Values estimated by a neural network for materials that may not exist (not first-principles results):

crystal, symmetry, case, theory, result
NiScAlS4, Pnma, -, ML-r2SCAN+rVV10, B/G ratio 2.08
AgMg2TlSe4, C2/m, at 300 K, ML-r2SCAN+rVV10, lattice thermal conductivity κl in the c direction 0.74 W/m·K
tetragonal BaRhGe3, "I4mm, #107", -, ML-r²SCAN, optical reflectivity R at 550 nm 47.4 %
TiV4Pd, F-43m, -, ML-r²SCAN, spin polarization of the current -8 %